Machine-learning estimates (not first-principles results):

Task: estimate the ML model of a learned potential result for melt-quenched amorphous magnesium silicon aluminum tantalum oxide (Si/(Mg+Si+Al+Ta) = 0.3, Al/(Mg+Si+Al+Ta) = 0.11, Ta/(Mg+Si+Al+Ta) = 0.08).
Answer: density 3.37 g cm⁻³

Task: estimate the ML-r²SCAN result for AcGa3S6 [P2_1/m] (at 300 kelvin).
Answer: lattice thermal conductivity κ_pure of isotopically pure material 1.30 W/(m·K)

Task: estimate the ML-r2SCAN+rVV10 result for Mg3SiGeH4O9 [P6_3cm].
Answer: K_0 78 GPa

Q: What does ML-RPBE give for a (3 1 -2)-oriented surface of OsPd2Ir3 [C2/m]?
A: The RPBE ΔE_ads(*N) is -0.43 eV.

Q: What does ML-r2SCAN+rVV10 with HSE06 band edges give for La2O3(0001) [P-3m1] covered by Pd2Si(10-10) [P-62m] (remark: this method failed a lab check)?
A: The E_c − E_F at the interface is 2.11 eV.

Q: What does ML-HSE06 give for Li2KIrF6 [Fm-3m]?
A: The estimated electronic band gap is 4.73 eV.

Q: What does ML-r2SCANh give for LiNd2IrO6 [P21/c]?
A: The ΔE_f is -2.54 eV atom⁻¹.

Q: What does ML-r2SCAN+rVV10 give for Cs2Ba2Y4Bi4Se12O5 [P4mm]?
A: The ΔE_f is -1.83 eV atom⁻¹.

Q: What does ML-r2SCAN, quasi-harmonic to first order give for Y3Se4 [C2/m]?
A: The α_V/3 at 300 K (r2SCAN) is 11.5 ppm/K.

Task: estimate the ML-r2SCAN+rVV10 result for MgTeS3 [R3c] (remark: without LO-TO splitting).
Answer: highest-frequency Γ mode without LO–TO splitting 356 1/cm

Task: estimate the ML-HSE06 on a learned potential's paths result for Zn vacancy hopping in SrZnSe2 [R3m] (ion charge: 2, path: the easiest).
Answer: E_m 0.87 eV

Q: What does ML-r2SCAN+rVV10 give for single-layer PtSe2 supported on Hf(0001)?
A: The rigid work of separation is 3.02 J m-2.

Q: What does ML-r2SCAN+rVV10 with HSE06 band edges give for I4/m Ti5Se4(110) on Fm-3m MgS(100) (remark: this method failed a lab check)?
A: The E_c − E_F at the interface is 1.07 eV.

Q: What does ML-r2SCAN+rVV10 give for La2InTe [R-3m]?
A: The shear modulus is 20.3 GPa.

Task: estimate the ML-r²SCAN result for Sr8Zr3ScIn4Pd24 [P3_121].
Answer: estimated electronic band gap 0.00 eV

Task: estimate the ML-HSE06 result for K2Rb4Ta3Ag3Se12 [Fddd].
Answer: electronic dielectric constant 4.30

Task: estimate the ML-r2SCAN with HSE06's shift result for melt-quenched amorphous AlTiON (22.3 at.% Al, 17.5 at.% Ti, 43.3 at.% O and 16.8 at.% N) (remark: a learned potential made the glass; this method failed a lab check).
Answer: estimated Tauc band gap 3.53 eV

Task: estimate the ML-r2SCAN with HSE06 band edges result for Cu on Mo's site in Ba2MoO5 [P4mm] (in the growth that favours it most) (remark: further charges may be stable).
Answer: midgap formation energy 2.70 eV

Task: estimate the ML-r²SCAN result for the a-SiO2/a-HfO2 heterostructure with a ternary oxide interlayer of 50 cation% B and 50 cation% Ta at a cation sheet density of 3.6×10¹⁴ cm⁻² (remark: a learned potential made the glass; this method failed a lab check; the HfO2 is largely crystalline).
Answer: shift in threshold voltage -0.218 V

Q: What does ML-r²SCAN give for manganese dioxide [Fm-3m]?
A: The static ε_r is 18.0.

Q: What does an ML model of a learned potential give for melt-quenched amorphous SiAlON (30.2 at.% Si, 6.2 at.% Al, 51.5 at.% O and 12.1 at.% N)?
A: The density is 2.47 g cm⁻³.

Task: estimate the ML-r²SCAN result for largely disordered Au3Ca/a-HfO2 (remark: a learned potential made the glass; this method failed a lab check).
Answer: gate electrode EWF 3.94 eV

Q: What does ML-r²SCAN give for Cu2Rh9Mg [P4/mmm]?
A: The plasma frequency is 5.05 eV.

Q: What does ML-r²SCAN give for K4GdRe3SnO16 [C2/m]?
A: The estimated electronic band gap is 2.98 eV.